Machine-learning estimates, not calculations

Within ML-predicted HSE06 hybrid DFT, Ga on Be's site next to Si on O's site in wurtzite BeO (P63mc) (remark: shallow levels aren't counted) is found to have a donor level (0/+) above Ev of 3.74 eV. A Cl–Ni defect pair (Cl_C–Ni_Si) in 4H-carborundum was studied in ML-estimated HSE06 hybrid DFT, where its pair binding energy ((Cl_C-Ni_Si)•• from Cl_C••• + Ni_Si′, positive means attraction) equals 2.46 eV. Within estimated r2SCAN meta-GGA, C migration by the vacancy mechanism in ZrO2 (P21/c) (monoclinic, on Zr's site, paired with a vacancy of Zr, charge -4) is found to have a migration barrier of 3.4 eV. A Cd–Si defect pair (Cd_B–Si_B) in cubic boron monoarsenide (F-43m) was studied in estimated HSE06 hybrid DFT, where its pair binding energy ((Cd_B-Si_B)× from Cd_B′ + Si_B•, positive means attraction) equals 0.4 eV. Within ML-estimated HSE06 hybrid DFT, a Ti–O defect pair (Ti_La–Oᵢ) in A-type lanthanum(III) oxide is found to have a pair binding energy ((Ti_La-Oᵢ)′ from Ti_La• + Oᵢ′′, positive means attraction) of 1.09 eV. Within ML-predicted HSE06 hybrid DFT, Zr interstitial migration in α-quartz silicon(IV) oxide (q=+4) is found to have a migration barrier of 1.05 eV. Within surrogate r2SCAN meta-GGA, Sr interstitial migration in rock-salt magnesium monoxide (q=+2) is found to have a migration barrier of 1.9 eV. A Sn–Ti defect pair (Sn_Ga–Ti_Ga) in zinc-blende gallium monophosphide (F-43m) was studied in ML-predicted HSE06 hybrid DFT, where its pair binding energy ((Sn_Ga-Ti_Ga)× from Sn_Ga• + Ti_Ga′, positive means attraction) equals 0.4 eV.